Estimated by a model fitted to DFT

Within estimated r2SCAN+rVV10, the Co(0001)/ilmenite-type MgTiO$_3$(0001) interface (remark: this method failed a lab check: a work of adhesion's change between two substrates) is found to have an interface separation energy of 0.73 J m-2.
hexagonal Mg(0001) deposited on monoclinic NbTe$_2$(20$\bar{1}$) was studied in estimated r2SCAN+rVV10, where its work of separation per unit area equals 0.79 J m-2.
Within estimated r2SCAN+rVV10, bct In(101) deposited on cubic Ba$_3$SnO(111) is found to have a work of separation per unit area of 1.39 J m-2.
Within estimated r2SCAN+rVV10, rhombohedral perovskite LaCuO$_3$(10$\bar{1}$4) deposited on MgCu2-type YPt$_2$(110) is found to have a work of separation per unit area of 3.5 J m-2.
Within estimated r2SCAN+rVV10, body-centered cubic Li(111) deposited on hexagonal HfB$_2$(0001) is found to have a work of separation per unit area of 3.85 J m-2.
cubic ZrRu(100) deposited on cubic Mg$_2$Sn(110) was studied in estimated r2SCAN+rVV10 (remark: this method failed a lab check: work of separation), where its work of separation per unit area equals 2.99 J m-2.
L12-ordered CuAu$_3$(110) deposited on monoclinic Co$_2$Al$_9$(101) was studied in estimated r2SCAN+rVV10, where its work of separation per unit area equals 3.05 J m-2.
Within estimated r2SCAN+rVV10, R-3m Bi(0001) on P63/mmc Hf3Al3C5(0001) is found to have a work of separation per unit area of 1.24 J m-2.